Approximate values: calculated results with some random noise added.

Approximate r²SCAN (VASP, relaxed, spin orbit: False) segregation energy with respect to a bulk site for Sn for Si in plane 2 (site 2, with 1 Hf and 4 Si as neighbours) at a contact of amorphous Hf0.50Si0.50 on Si, sample 3: -0.2 eV.
System: Ga for Si in plane 3 (site 1, with 4 Si as neighbours) at a contact of amorphous Ti0.50Si0.50 on Si, sample 1; functional: approximate r²SCAN (VASP, relaxed, k points: 4); segregation energy with respect to a bulk site: about -1.14 eV.
Property: segregation energy with respect to a bulk site; system: the Al_Ge substitutional defect with 2 Ti, 1 Ge and 2 Si nearest neighbors at site 3 in plane 1 of Si<sub>0.5</sub>Ge<sub>0.5</sub>/a-Ti<sub>0.33</sub>(Si,Ge)0.67 interface sample 3; approximate r²SCAN (Ansatz, unrelaxed) value: -0.5 eV.
The approximate r²SCAN (VASP, relaxed, k points: 4, spin orbit: False) data give the segregation energy with respect to a bulk site for Sn-doped a-Ti<sub>0.33</sub>(Si,Ge)0.67/Si<sub>0.5</sub>Ge<sub>0.5</sub> contact sample 4 (dopant on Si site 2, plane 3, coordination: 1 Ge + 3 Si) as -0.05 eV.
Checked the approximate r²SCAN (VASP, relaxed) segregation energy with respect to a bulk site for Sb for Si in plane 1 (site 1, with 1 Ni and 3 Si as neighbours) at a contact of amorphous Ni0.50Si0.50 on Si, sample 4 and got about -1.15 eV.
The value we adopt for the approximate r²SCAN (VASP, relaxed, force limit: 0.01) segregation energy with respect to a bulk site of As for Ge in the film (site 24, with 7 Ti as neighbours) at a contact of amorphous Ti0.50(Si,Ge)0.50 on Si0.5Ge0.5, wide sample 6 is about -1.0 eV.
The value we adopt for the approximate r²SCAN (VASP, relaxed) segregation energy with respect to a bulk site of substitutional Ga on Si site 1 of plane 2, with 4 Si nearest neighbors, in sample 1 of an amorphous Zr<sub>0.50</sub>Si<sub>0.50</sub> contact to Si is about -1.0 eV.
The predicted segregation energy with respect to a bulk site for sulfur incorporated in the film on the silicon site surrounded by 5 titanium and 3 silicon atoms (site 2) in sample 1 of silicon contacted with amorphous Ti<sub>0.50</sub>Si<sub>0.50</sub>, using approximate r²SCAN (Ansatz, on VASP's structure, cells: 2), is -1.79 eV.
With approximate r²SCAN (VASP, relaxed), the segregation energy with respect to a bulk site for sulfur incorporated in the film on the silicon site surrounded by 6 titanium and 2 silicon atoms (site 5) in sample 6 of silicon contacted with amorphous Ti<sub>0.50</sub>Si<sub>0.50</sub> is about -2.7 eV.
Next is S for Si in plane 1 (site 1, with 2 Ge and 2 Si as neighbours) at a contact of amorphous Ti0.50(Si,Ge)0.50 on Si0.5Ge0.5, sample 11, where approximate r²SCAN (VASP, relaxed, force limit: 0.01) puts the segregation energy with respect to a bulk site at about -1.46 eV.
